These calculated values have been blurred a little, so none is exact

With approximate hybrid DFT (HSE06), we obtain for the H(i)–V(Hf) center in HfO2 in Pca2_1 (remark: v_Hf(-4) may not be converged; v_Hf can rearrange into a lower defect) a complex binding energy for E_F at midgap (isolated defects minus complex) of 2.75 eV.
Calculations on Si on Al's site next to Zr on Al's site in alpha-Al2O3 in R-3c with approximate hybrid DFT (HSE06) (remark: some electrons of Si_Al–Zr_Al(-4) may be the host's own; some electrons of Si_Al(-3) may be the host's own) yield a complex binding energy for (Si(Al)-Zr(Al))⁻⁴ from Si(Al)⁻³ + Zr(Al)⁻¹ (isolated defects minus complex) of 1.86 eV.